Predictions of a model fitted to DFT (not calculations)

With ML-PBEsol+SOC, we obtain for MnRu (P-3) an intrinsic resistivity at 300 K of 57 μΩ cm. With ML-PBEsol+SOC, we obtain for LaRh3 (P21/m) an intrinsic resistivity at 300 K of 89 μΩ cm. Calculations on V5CO5 (C2/c) with ML-DFT (r2SCAN) yield an intrinsic resistivity at 300 K of 83 μΩ cm. Calculations on hexagonal YbPtCu (#189) with ML-PBEsol+SOC yield an intrinsic resistivity at 300 K of 18.7 μΩ cm. Calculations on Ca4La6Ni15Ge5 (R-3m) with ML-DFT (r2SCAN) yield an intrinsic resistivity at 300 K of 97 μΩ cm. Calculations on cubic TaNb2 (#227) with ML-DFT (r2SCAN) yield an intrinsic resistivity at 300 K of 42.4 μΩ cm. With ML-DFT (r2SCAN), we obtain for rhombohedral Hf2PN (#166) an intrinsic resistivity at 300 K of 21.9 μΩ cm. Calculations on La5Ag4Au (P4/mmm) with ML-DFT (r2SCAN) yield an intrinsic resistivity at 300 K of 39.2 μΩ cm.